# A fitted model's guesses for real and hypothetical materials

Calculations on Zr as a dilute alloying solute in V (Pm-3n, #223) with ML-r2SCAN meta-GGA yield an E_sol relative to the pure solute element of 1.13 eV.
With ML-r2SCAN meta-GGA, we obtain for Ir as a dilute alloying solute in Mo (Im-3m, #229) an E_sol relative to the pure solute element of 0.34 eV.
With ML-r2SCAN meta-GGA, we obtain for Zn as a dilute alloying solute in Sn (I41/amd, #141) an E_sol relative to the pure solute element of 0.35 eV.
With ML-r2SCAN meta-GGA, we obtain for Ti as a dilute alloying solute in beta-Hf an E_sol relative to the pure solute element of 0.32 eV.
With ML-r2SCAN meta-GGA, we obtain for Al as a dilute alloying solute in Re (P63/mmc, #194) an E_sol relative to the pure solute element of -0.18 eV.
With ML-r2SCAN meta-GGA, we obtain for Al as a dilute alloying solute in fcc In an E_sol relative to the pure solute element of 0.51 eV.
With ML-r2SCAN meta-GGA, we obtain for a dilute Mo solute in Ga (Fm-3m) an E_sol relative to the pure solute element of 0.18 eV.